Surrogate-model predictions

aluminum(100) (Fm3̄m) on top of thallium indium ditelluride (100) (I4/mcm); surrogate r2SCAN+rVV10 (remark: this method failed a lab check: work of separation); work of separation 0.43 J m⁻²
cesium hexafluorogermanate (110) (Fm3̄m) on top of silver gallium selenide (101) (I4̄2d); surrogate r2SCAN+rVV10; work of separation 0.22 J m⁻²
ScAlN₂(100) (Pmc2₁) [wurtzite (11-20)] on top of thallium(III) fluoride (010) (Pnma); surrogate r2SCAN+rVV10; work of separation 3.11 J m⁻²
scandium monoselenide (100) (Fm3̄m) on top of nickel monoaluminide (110) (Pm3̄m); surrogate r2SCAN+rVV10; work of separation 1.53 J m⁻²
silver aluminum selenide (101) (I4̄2d) on top of Cu₂HgSiTe₄(001) (I4̄2m); surrogate r2SCAN+rVV10; work of separation 0.45 J m⁻²
ZrW₂(111) (Fd3̄m) on top of platinum(111) (Fm3̄m); surrogate r2SCAN+rVV10; work of separation 6.22 J m⁻²
carbon(0001) (P6₃/mmc) on top of ditantalum silicide (211) (I4/mcm); surrogate r2SCAN+rVV10; work of separation 0.47 J m⁻²
hafnium nitride (100) (Fm3̄m) on top of HoTl(110) (Pm3̄m); surrogate r2SCAN+rVV10; work of separation 2 J m⁻²
film of molybdenum(110) on boron nitride (110) (zinc blende structure); surrogate r2SCAN+rVV10 (remark: this method failed its lab check); work of separation 2.7 J m⁻²
tantalum phosphide (001) (I4₁md) on top of niobium tetratelluride (100) (P4/mcc); surrogate r2SCAN+rVV10; work of separation 2.33 J m⁻²
sodium selenide (111) (Fm3̄m) on top of zinc selenide (111)A (F4̄3m); surrogate r2SCAN+rVV10; work of separation 0.52 J m⁻²
copper germanium telluride (101) (Imm2) on top of barium hexafluorosilicate (112̄0) (R3̄m); surrogate r2SCAN+rVV10 (remark: this method failed a lab check: work of separation); work of separation 0.32 J m⁻²
cobalt(111) (Fm3̄m) on top of iron carbide (010) (Pnma); surrogate r2SCAN+rVV10; work of separation 5.21 J m⁻²
Mg₄Nb₂O₉(0001) (P3̄c1) on top of zinc metasilicate (100) (C2/c); surrogate r2SCAN+rVV10; work of separation 1.93 J m⁻²
copper zinc germanium selenide (001) (I4̄2m) on top of calcium sulfide (100) (Fm3̄m); surrogate r2SCAN+rVV10; work of separation 0.75 J m⁻²
film of barium(110) on zirconia(101) (tetragonal zirconia structure); surrogate r2SCAN+rVV10 (remark: this method failed a lab check: a work of adhesion's change between two substrates); work of separation 0.96 J m⁻²
TaRu(101) (P4/mmm) on top of copper aluminum oxide (112̄0) (R3̄m); surrogate r2SCAN+rVV10 (remark: this method failed a lab check: work of separation); work of separation 2.53 J m⁻²
P63/mmc LiO(10-10) on P21/c Ba2TiO4(001); surrogate r2SCAN+rVV10; work of separation 1.04 J m⁻²
I4/mmm BaO2(001) on F-43m ZnTe(100); surrogate r2SCAN+rVV10; work of separation 0.45 J m⁻²
Imm2 Cu2SnTe3(010) on P4/nmm Ta2Se(001); surrogate r2SCAN+rVV10; work of separation 0.33 J m⁻²
hafnium diboride (0001) (P6/mmm) on top of CaAgAs(101̄0) (P6̄2m); surrogate r2SCAN+rVV10 (remark: this method failed a lab check: work of separation); work of separation 3.32 J m⁻²
Im-3m Nb(110) on P-3m1 SrMg2Sb2(10-11); surrogate r2SCAN+rVV10 (remark: this method failed a lab check: work of separation); work of separation 1.47 J m⁻²
yttrium phosphide (100) (Fm3̄m) on top of Ti₃InN(100) (Pm3̄m); surrogate r2SCAN+rVV10; work of separation 2.81 J m⁻²
film of magnesium(0001) on beryllium oxide (112̄0) (wurtzite type); surrogate r2SCAN+rVV10 (remark: this method failed a lab check: a work of adhesion's change between two substrates); work of separation 0.29 J m⁻²